Output of a DFT surrogate for known or invented materials (not simulated directly)

1. BaF2(111) (Fm-3m) on a Ba3As2O8(0001) (R-3m) substrate: ML-r²SCAN+rVV10 with HSE06 band edges ΔEv (BaF2 relative to Ba3As2O8) -2.51 eV
2. PrBr3(10-10) (P63/m) on a GaS(0001) (P63/mmc) substrate: ML-r²SCAN+rVV10 with HSE06 band edges (remark: 4f levels left out) ΔEv (PrBr3 relative to GaS) -1.70 eV
3. Ga2AsP(112) (P-4m2) [zincblende (110)] on an AgAlS2(101) (I-42d) substrate: ML-r²SCAN+rVV10 with HSE06 band edges ΔEv (Ga2AsP relative to AgAlS2) 1.13 eV
4. Cu2SiSe3(010) (Cc) on a SrTiO3(110) (Pm-3m) substrate: ML-r²SCAN+rVV10 with HSE06 band edges ΔEv (Cu2SiSe3 relative to SrTiO3) 2.83 eV
5. WS2(0001) (P63/mmc) on a FeP2(001) (Pnnm) substrate: ML-r²SCAN+rVV10 with HSE06 band edges ΔEv (WS2 relative to FeP2) 0.17 eV
6. SiS2(110) (Ibam) on a MgO(100) (Fm-3m) substrate: ML-r²SCAN+rVV10 with HSE06 band edges ΔEv (SiS2 relative to MgO) -0.72 eV
7. LaInO3(001) (Pnma) on a Bi2OS2(001) (P4/nmm) substrate, fit 2: ML-r²SCAN+rVV10 with HSE06 band edges ΔEv (LaInO3 relative to Bi2OS2) -1.57 eV
8. I-42d CuInS2(110) on P-43m Cu3VS4(110): ML-r²SCAN+rVV10 with HSE06 band edges ΔEv (CuInS2 relative to Cu3VS4) -0.04 eV
9. BaAgSb(10-10) (P63/mmc) on a Ba2ZnN2(001) (I4/mmm) substrate: ML-r²SCAN+rVV10 with HSE06 band edges ΔEv (BaAgSb relative to Ba2ZnN2) 0.55 eV
10. PbBrF(001) (P4/nmm) on a Bi2Sn2O7(110) (Fd-3m) substrate: ML-r²SCAN+rVV10 with HSE06 band edges ΔEv (PbBrF relative to Bi2Sn2O7) -0.40 eV
11. ZnS(110) (F-43m) on a TaON(11-1) (P21/c) substrate: ML-r²SCAN+rVV10 with HSE06 band edges ΔEv (ZnS relative to TaON) 0.77 eV
12. R3m GeTe(11-20) on F-43m MgTe(100): ML-r²SCAN+rVV10 with HSE06 band edges ΔEv (GeTe relative to MgTe) 1.17 eV
13. BaCu2S2(001) (Pnma) on a HfO2(111) (Fm-3m) substrate: ML-r²SCAN+rVV10 with HSE06 band edges ΔEv (BaCu2S2 relative to HfO2) 3.12 eV
14. Pmn21 AgCd2GaS4(100) on Pm-3m KMgF3(100): ML-r²SCAN+rVV10 with HSE06 band edges ΔEv (AgCd2GaS4 relative to KMgF3) 3.69 eV
15. Cu3VSe4(110) (P-43m) on a Cu3TaSe4(110) (P-43m) substrate: ML-r²SCAN+rVV10 with HSE06 band edges ΔEv (Cu3VSe4 relative to Cu3TaSe4) 0.30 eV
16. ZnGa2Te4(001) (I-4) on a BaSnO3(100) (Pm-3m) substrate: ML-r²SCAN+rVV10 with HSE06 band edges ΔEv (ZnGa2Te4 relative to BaSnO3) 2.30 eV
17. La2O3(110) (Ia-3) on a Na2Se(110) (Fm-3m) substrate, fit 2: ML-r²SCAN+rVV10 with HSE06 band edges ΔEv (La2O3 relative to Na2Se) -1.05 eV
18. Pa-3 MgSe2(100) on R-3m SrCN2(11-20): ML-r²SCAN+rVV10 with HSE06 band edges ΔEv (MgSe2 relative to SrCN2) 0.73 eV
19. RuAs2(101) (Pnnm) on a CdGeAs2(101) (I-42d) substrate, fit 2: ML-r²SCAN+rVV10 with HSE06 band edges ΔEv (RuAs2 relative to CdGeAs2) -0.09 eV
20. SrS(100) (Fm-3m) on a Cu2ZnSiTe4(001) (I-42m) substrate: ML-r²SCAN+rVV10 with HSE06 band edges ΔEv (SrS relative to Cu2ZnSiTe4) -1.59 eV
21. CaGe2O5(100) (P-1) on a MoS2(0001) (R3m) substrate: ML-r²SCAN+rVV10 with HSE06 band edges ΔEv (CaGe2O5 relative to MoS2) -2.84 eV
22. Te(10-10) (P3121) on an AlN(11-20) (P63mc) substrate: ML-r²SCAN+rVV10 with HSE06 band edges ΔEv (Te relative to AlN) 2.06 eV
23. Sr3P2O8(0001) (R-3m) on a Sr3V2O8(0001) (R-3m) substrate: ML-r²SCAN+rVV10 with HSE06 band edges ΔEv (Sr3P2O8 relative to Sr3V2O8) -0.10 eV
24. YScO3(001) (Pnma) on a Si2N2O(010) (Cmc21) substrate: ML-r²SCAN+rVV10 with HSE06 band edges ΔEv (YScO3 relative to Si2N2O) -0.76 eV